Predictions of a model fitted to DFT for possibly hypothetical materials (not first-principles results)

AgSbP2S7 (C2) / ML-r2SCAN+rVV10 / formation energy from the elements -0.25 eV/atom
CuZn(110) on SrO(001) (rock salt structure) / ML-r2SCAN+rVV10 (remark: this method failed a lab check) / work of interfacial separation per unit area 0.82 J m-2
Ca3Pb2O3 (P4/nmm) / ML-r2SCAN+rVV10 / compression modulus 63 GPa
Rh7InBa8F40 (P-1) / ML-r2SCAN (remark: without LO-TO splitting) / highest optical phonon frequency at Γ 594 cm⁻¹
2L-NiTeI2 / ML-r2SCAN+rVV10 (remark: this method failed a lab check) / separation work 0.269 J m-2
Y6Sr7SeF30 (02-21) (R-3), from the bulk band edges / ML-HSE06 / ionization potential (IP) 7.21 eV
Ga2ZnGeN4 (I-42m) / ML-r2SCAN (remark: without LO-TO splitting) / highest optical phonon frequency at Γ 723 cm⁻¹
antifluorite Mg2C, vanadium interstitial / an ML model of the study of a defect (r2SCAN, against HSE06's band edges) (remark: further charges may be stable) / energy of formation of the defect with the Fermi energy at the gap centre, in the growth limit that favours it 3.32 eV
GeMg2 (211) (P42/mnm) / an ML model of the study of adsorption in HSE06 (starting from r2SCAN's structures) / HSE06-calculated hydrogen adsorption energy ΔE_H -0.07 eV
HgSe (P6422), yttrium substituting for mercury / ML-DD-RSH-CAM (remark: further charges may be stable) / E(0/+1) - E_VBM 1.26 eV
AuHf2Si2 (P4/mbm) / ML-r2SCAN / predicted band gap E_g 0.00 eV
HfO2-Y2O3-ZrO2 glass (molar ratio 87.2:6.4:6.4) / ML-r2SCAN+rVV10 (remark: a learned potential made the glass) / E_form -3.76 eV/atom
crystalline W3MoN4 on an a-Al2O3 substrate, with 4.5 interfacial O atoms per nm² / ML-r2SCAN (remark: a learned potential made the glass) / unrelaxed work of adhesion 3.33 J m-2
FeIn6ZrCa (Cm) / ML-r2SCAN / G-modulus 29.0 GPa
CrNb4C4 (I4/m) / ML-r2SCAN / G-modulus 152 GPa
Tl (0001) on a NbSi2 (0001) substrate / ML-r2SCAN+rVV10 (remark: this method failed a lab check) / work of interfacial separation per unit area 1.46 J m-2